According to ML-HSE06 with spin–orbit coupling, the In$_{0.125}$Ga$_{0.875}$N/Mg$_{0.1875}$Zn$_{0.8125}$O heterojunction on ZnO(0001) (remark: this method failed a lab check) has a valence band offset E$_{v}$(In$_{0.125}$Ga$_{0.875}$N) − E$_{v}$(Mg$_{0.1875}$Zn$_{0.8125}$O) of 0.2 eV.
At the ML-HSE06 with spin–orbit coupling level, the Zn$_{0.5}$Cd$_{0.5}$Se/ZnSe$_{0.9375}$Te$_{0.0625}$ heterojunction on Zn$_{0.375}$Cd$_{0.625}$Se(001) (remark: this method failed a lab check) shows a valence band offset E$_{v}$(Zn$_{0.5}$Cd$_{0.5}$Se) − E$_{v}$(ZnSe$_{0.9375}$Te$_{0.0625}$) of -0.2 eV.